Estimates, from a fitted model

If I recall correctly, Ca4AlTaO8 has an ML-estimated longitudinal sound velocity of 6.6 km/s.